# Predictions of a model fitted to DFT for materials that may not exist (not first-principles results)

With ML-r²SCAN, we obtain for a neutral La vacancy in LaPtC2 (Amm2) (La-rich) a defect formation enthalpy ΔHf of 3.92 eV.

Calculations on a neutral vacancy on the tungsten sublattice in MoNb3W2 (No. 65) (W-rich limit) with ML-r²SCAN yield a defect formation enthalpy ΔHf of 3.22 eV.

With ML-r²SCAN, we obtain for a neutral vacancy on the cobalt sublattice in ordered CoIn0.5Ga0.5 (No. 225) (Co-rich limit) a defect formation enthalpy ΔHf of -0.13 eV.

Calculations on a neutral vacancy on the zinc sublattice in Ca7Ge2S38Zn28 (No. 2) (Zn-rich limit) with ML-r²SCAN yield a defect formation enthalpy ΔHf of 0.78 eV.

With ML-r²SCAN, we obtain for a neutral vacancy on the gold sublattice in AuBiSb (No. 198) (Au-rich limit) a defect formation enthalpy ΔHf of 0.85 eV.

With ML-r²SCAN, we obtain for a neutral vacancy on the oxygen sublattice in O22Te8Zr3 (No. 2) (O-rich limit) a defect formation enthalpy ΔHf of 2.89 eV.

With ML-r²SCAN, we obtain for a neutral vacancy on the boron sublattice in B18Si2Ta3Ti13 (No. 1) (B-rich limit) a defect formation enthalpy ΔHf of 2.04 eV.

With ML-r²SCAN, we obtain for a neutral vacancy on the sulfur sublattice in Au2Ba2S4Th (No. 12) (S-rich limit) a defect formation enthalpy ΔHf of 3.05 eV.

Calculations on a neutral vacancy on the nickel sublattice in IrNiPdTa (No. 47) (Ni-rich limit) with ML-r²SCAN yield a defect formation enthalpy ΔHf of 1.97 eV.

With ML-r²SCAN, we obtain for a neutral vacancy on the germanium sublattice in Au2CaGe2 (No. 139) (Ge-rich limit) a defect formation enthalpy ΔHf of 0.63 eV.

Calculations on a neutral N vacancy in Ti3C2N (Cmce) (N-rich) with ML-r²SCAN yield a defect formation enthalpy ΔHf of 2.86 eV.

With ML-r²SCAN, we obtain for a neutral vacancy on the oxygen sublattice in B3InO6 (No. 206) (O-rich limit) a defect formation enthalpy ΔHf of 5.57 eV.

With ML-r2SCAN+rVV10, we obtain for a neutral vacancy on the sulfur sublattice in emplectite BiCuS2 (S-rich limit) a defect formation enthalpy ΔHf of 2.01 eV.

With ML-r²SCAN, we obtain for a neutral vacancy on the oxygen sublattice in CaO4Sc2 (No. 63) (O-rich limit) a defect formation enthalpy ΔHf of 6.79 eV.

With ML-r²SCAN, we obtain for a neutral vacancy on the nitrogen sublattice in CaHf3N5Sc (No. 160) (N-rich limit) a defect formation enthalpy ΔHf of 4.18 eV.

With ML-r2SCAN+rVV10, we obtain for a neutral vacancy on the niobium sublattice in InNb (No. 129) (Nb-rich limit) a defect formation enthalpy ΔHf of 1.64 eV.